Read every value below as a machine-learned estimate of what the stated method would give, not as a calculation or measurement. Some random noise has been added.

Within surrogate hybrid DFT (HSE06), the capture energy (drop in energy on adding one neutral interstitial to the neutral cluster) for the defect in diamond-cubic Ge (Fd-3m) made by adding one Ru atom in an interstitial position to the vacancy-dopant cluster In3V comes to 1.9 eV.
The interface segregation energy (lowest-energy interface site minus semiconductor bulk site) obtained with surrogate DFT (r2SCAN) for an interstitial Au atom at the Y₀.₈Al₀.₂O₁.₅/Si(100) interface (remark: an idealized interface; a learned potential made the glass) is -1.97 eV.
Next is Ni(111)/Ta-terminated ε-TaN-type TaN(0001) with 2.9e14 atoms/cm² of Cl between film and substrate (remark: this method has passed no lab check, and failed one on pairs that react), where surrogate r2SCAN+rVV10 puts the relaxed separation energy per unit area at 3.0 J/m^2.
The surrogate DFT (r2SCAN) number for the segregation energy (final minus initial energy as the dopant leaves the semiconductor interior for the best interface site) of the NbH₂/Si(110) interface with one Fe atom in an interstitial position (remark: an idealized interface) is -2.2 eV.
In the case of a dopant-vacancy complex of composition B2V in Ge with W at an interstitial site attached, the interstitial detachment energy (cost of moving the added interstitial far from the cluster, all species neutral) from surrogate hybrid DFT (HSE06) is 5.02 eV.
Going by surrogate hybrid DFT (HSE06), the neutral binding energy (referenced to the two isolated neutral defects, positive if pairing is favoured) for the 1NN complex of a single Bi atom replacing S with one Te atom in place of a host S atom in 1L MoS₂ should be 0.08 eV.
The surrogate DFT (r2SCAN) data give the interfacial work of separation for Ga(010) bonded to polar orthorhombic hafnia-type ZrO₂(110) with O at a dose of 1.1e15 cm^-2 in between (remark: not checked against measurements) as 1.8 J/m^2.
Question: For Br on O's site next to interstitial F in Cu2O (Pn-3m), what is the pairing energy (positive means attraction) for neutral defects in surrogate hybrid DFT (HSE06)? Answer: about 1.66 eV.
For a system consisting of the Ag–B complex (Ag_i–B_Ga) in cubic gallium arsenide, the surrogate hybrid DFT (HSE06) association energy for neutral pair from neutral constituents (positive means attraction) is -0.1 eV.
Property: segregation energy (minimum dopant energy over interface sites minus its energy within the semiconductor); system: the Al_i defect at the junction of Zr₂Si (relaxed from COD 2310931) and Ge(100) (remark: an idealized interface); surrogate DFT (r2SCAN) value: -2.69 eV.
Applied to Sc(0001) bonded to VB(111) with a sheet density of 8.0e14 S atoms per cm² in between (remark: this method has passed no lab check, and failed one on pairs that react), surrogate r2SCAN+rVV10 gives the interfacial work of separation (both surfaces relaxed, impurity retained by the one that binds it more strongly) as 1.2 J/m^2.
With the surrogate r2SCAN+rVV10 functional, the relaxed separation energy per unit area for a film of Pb(001) on Pd₂Si(101̄1) with C impurities at 4.7e14 cm⁻² at the interface (remark: this method has passed no lab check, and failed one on pairs that react) works out to 1.3 J/m^2.
In this work, the pair binding energy for neutral defects (energy cost of separating the pair) for the (O_{i} + N_{As}) complex in CuAu-type In0.5Ga0.5As (an ordered alloy) at the surrogate hybrid DFT (HSE06) level is 0.9 eV.
[surrogate DFT (r2SCAN)] The energy of segregation (dopant at the optimal interface site minus dopant in the semiconductor) for the Ti interstitial located at the SiGe(100)/NiSi₂ (fluorite type) boundary (remark: an idealized interface) is about -2.7 eV.
Result for the zinc-sodium pair (Zn_Si–Naᵢ) in sinoite (Si₂N₂O), surrogate hybrid DFT (HSE06) level, association energy for neutral defects (positive means attraction): 6.06 eV.
